1. amorphous Mo89Zr11 oxynitride with 83% N: ML-r²SCAN with HSE06's shift (remark: a learned potential made the glass; this method failed a lab check) predicted Tauc gap 2.7 eV
2. amorphous S37Zr22Se41: ML-r²SCAN with HSE06's shift (remark: a learned potential made the glass; this method failed a lab check) predicted Tauc gap 1.8 eV
3. amorphous Cu75Sr25 oxide: ML-r²SCAN with HSE06's shift (remark: a learned potential made the glass; this method failed a lab check) predicted Tauc gap 3.3 eV
4. melt-quenched amorphous Al₂₈Si₈.₇P₁.₁O₆₂.₂: ML-r²SCAN with HSE06's shift (remark: a learned potential made the glass; this method failed a lab check) predicted Tauc gap 6.0 eV
5. amorphous Al48Ti33W19 oxide: ML-r²SCAN with HSE06's shift (remark: a learned potential made the glass; this method failed a lab check) predicted Tauc gap 4.1 eV
6. melt-quenched amorphous Si₂₄.₈Pb₁₂.₈O₆₂.₄: ML-r²SCAN with HSE06's shift (remark: a learned potential made the glass; this method failed a lab check) predicted Tauc gap 4.4 eV
7. melt-quenched amorphous Si₁₇.₃Zr₈.₇Hf₄.₃Ti₃O₆₆.₇: ML-r²SCAN with HSE06's shift (remark: a learned potential made the glass; this method failed a lab check) predicted Tauc gap 4.8 eV
8. melt-quenched amorphous germanium-antimony-tellurium (9 at.% Ge, 10 at.% Sb and 81 at.% Te): ML-r²SCAN with HSE06's shift (remark: a learned potential made the glass; this method failed a lab check) predicted Tauc gap 0.5 eV
9. melt-quenched amorphous Si₂₀.₇Ba₁₂.₇B₈.₉O₃₈.₇N₁₉.₁: ML-r²SCAN with HSE06's shift (remark: a learned potential made the glass; this method failed a lab check) predicted Tauc gap 4.8 eV
10. melt-quenched amorphous W₁₇.₃Ta₉.₃O₆₉.₇N₃.₇: ML-r²SCAN with HSE06's shift (remark: a learned potential made the glass; this method failed a lab check) predicted Tauc gap 3.8 eV
11. melt-quenched amorphous Zr₂₇.₈Mg₃.₉B₃.₅O₆₄.₈: ML-r²SCAN with HSE06's shift (remark: a learned potential made the glass; this method failed a lab check) predicted Tauc gap 5.2 eV
12. melt-quenched amorphous titanium-tellurium-selenium (27 at.% Ti, 19 at.% Te and 54 at.% Se): ML-r²SCAN with HSE06's shift (remark: a learned potential made the glass; this method failed a lab check) predicted Tauc gap 1.3 eV
13. melt-quenched amorphous Ta₁₄.₉Al₆W₆Zr₃O₇₀.₁: ML-r²SCAN with HSE06's shift (remark: a learned potential made the glass; this method failed a lab check) predicted Tauc gap 4.3 eV
14. melt-quenched amorphous Si₂₃.₅Al₇.₅Ca₃.₂Ti₁.₄O₆₄.₃: ML-r²SCAN with HSE06's shift (remark: a learned potential made the glass; this method failed a lab check) predicted Tauc gap 4.9 eV
15. amorphous Al67Ta22Si11 oxide: ML-r²SCAN with HSE06's shift (remark: a learned potential made the glass; this method failed a lab check) predicted Tauc gap 5.1 eV
16. melt-quenched amorphous Hf₂₁.₉La₈.₇Zr₄.₂O₆₅.₂: ML-r²SCAN with HSE06's shift (remark: a learned potential made the glass; this method failed a lab check) predicted Tauc gap 5.4 eV
17. melt-quenched amorphous Y₁₅.₈Hf₁₂.₄Sc₉.₄O₆₂.₅: ML-r²SCAN with HSE06's shift (remark: a learned potential made the glass; this method failed a lab check) predicted Tauc gap 5.5 eV
18. amorphous Ge28Sn10Te31Se31: ML-r²SCAN with HSE06's shift (remark: a learned potential made the glass; this method failed a lab check) predicted Tauc gap 0.6 eV
19. amorphous Ca43Sr34Te23 oxide: ML-r²SCAN with HSE06's shift (remark: a learned potential made the glass; this method failed a lab check) predicted Tauc gap 3.8 eV
20. amorphous La64Ti27Nb9 oxide: ML-r²SCAN with HSE06's shift (remark: a learned potential made the glass; this method failed a lab check) predicted Tauc gap 4.6 eV
21. melt-quenched amorphous Hf₂₇.₅Ba₁₂.₁In₂.₁O₃₄.₄N₂₃.₉: ML-r²SCAN with HSE06's shift (remark: a learned potential made the glass; this method failed a lab check) predicted Tauc gap 3.2 eV
22. amorphous Si36Ti26La19Zr19 oxide: ML-r²SCAN with HSE06's shift (remark: a learned potential made the glass; this method failed a lab check) predicted Tauc gap 4.6 eV
23. melt-quenched amorphous La₂₃.₈Mg₂₀.₃O₅₅.₉: ML-r²SCAN with HSE06's shift (remark: a learned potential made the glass; this method failed a lab check) predicted Tauc gap 4.9 eV
24. melt-quenched amorphous Al₂₃.₇Ta₁₀.₁B₂.₂O₆₄: ML-r²SCAN with HSE06's shift (remark: a learned potential made the glass; this method failed a lab check) predicted Tauc gap 5.0 eV
25. amorphous W54La46 oxynitride with 55% N: ML-r²SCAN with HSE06's shift (remark: a learned potential made the glass; this method failed a lab check) predicted Tauc gap 3.2 eV
26. melt-quenched amorphous germanium-silicon-tellurium-selenium (25 at.% Ge, 23 at.% Si, 19 at.% Te and 33 at.% Se): ML-r²SCAN with HSE06's shift (remark: a learned potential made the glass; this method failed a lab check) predicted Tauc gap 1.1 eV
27. melt-quenched amorphous Ta₁₇.₆Si₅.₃Ti₄.₆La₃.₄O₆₉: ML-r²SCAN with HSE06's shift (remark: a learned potential made the glass; this method failed a lab check) predicted Tauc gap 4.5 eV
28. amorphous Ge57P11Te25Se7: ML-r²SCAN with HSE06's shift (remark: a learned potential made the glass; this method failed a lab check) predicted Tauc gap 0.3 eV
29. amorphous Co48Ti34Si18 oxide: ML-r²SCAN with HSE06's shift (remark: a learned potential made the glass; this method failed a lab check) predicted Tauc gap 4.1 eV
30. melt-quenched amorphous Hf₁₈.₆Si₁₅.₃Zr₃.₃O₃₉.₆N₂₃.₂: ML-r²SCAN with HSE06's shift (remark: a learned potential made the glass; this method failed a lab check) predicted Tauc gap 3.8 eV
31. melt-quenched amorphous Hf₂₄.₃Si₉O₆₆.₇: ML-r²SCAN with HSE06's shift (remark: a learned potential made the glass; this method failed a lab check) predicted Tauc gap 5.7 eV
32. amorphous Si64Ta36 oxide: ML-r²SCAN with HSE06's shift (remark: a learned potential made the glass; this method failed a lab check) predicted Tauc gap 5.3 eV